We used a machine-learned model to estimate what the named method would give for every value below; these are not calculations or measurements. Some random noise has been added.

[ML-estimated r2SCAN] The best-site segregation energy for the K/Si(111) interface with the silver interstitial (remark: an idealized interface) is -3.0 eV.
The ML-estimated r2SCAN functional places the best-site segregation energy for selenium on the Si sublattice at an interface site in the ZrGe2 (C49)/Si(001) stack (remark: an idealized interface) at -2.34 eV.
If ML-estimated r2SCAN is used for beryllium substituting for Si at the junction of VIr3 (relaxed from COD 1538096) and SiGe(110) (remark: an idealized interface), the resulting best-site segregation energy (interface minus semiconductor interior) is -0.7 eV.
Property: segregation energy (final minus initial energy as the dopant leaves the semiconductor interior for the best interface site); system: interstitial silver at the junction of VN (rock salt) and Si(110) (remark: an idealized interface); ML-estimated r2SCAN value: -1.2 eV.
If you need the dopant segregation energy for the Na_i defect at the buried interface of Zr5Ge3-covered Si(001) (remark: an idealized interface), ML-estimated r2SCAN gives -2.49 eV.
Applied to the Na_i defect at the plane of contact between HfRh3 and Si(111) (remark: an idealized interface), ML-estimated r2SCAN gives the interfacial dopant segregation energy as -1.5 eV.
According to ML-estimated r2SCAN, the segregation energy for arsenic on the Ge sublattice in the interfacial region of Yb (fcc)/Ge(111) (remark: an idealized interface) equals -1.0 eV.
Result for the Mg_Si substitutional defect at the SiGe(001) face beneath a layer of Lu (remark: an idealized interface), ML-estimated r2SCAN level, interface segregation energy: -0.7 eV.
We report the ML-estimated r2SCAN segregation energy (dopant energy at the best interface site minus that inside the semiconductor) for an interstitial vanadium atom at the buried interface of TiN-covered Ge(110) (remark: an idealized interface) as about -3.8 eV.
ML-estimated r2SCAN puts the interfacial dopant segregation energy for a substitutional beryllium atom placed at the BaGe-on-Si(111) interface (remark: an idealized interface) at -1.58 eV.
Note on a single nitrogen interstitial at the interface between ScAs and Si(001) (remark: an idealized interface): interface segregation energy (lowest-energy interface site minus semiconductor bulk site) with ML-estimated r2SCAN is about -1.94 eV.
The table lists the ML-estimated r2SCAN segregation energy (best interface site versus semiconductor bulk, negative values favour pile-up) for an extra iron atom between lattice sites at the junction of Au (fcc) and Ge(001) (remark: an idealized interface) as -1.2 eV.
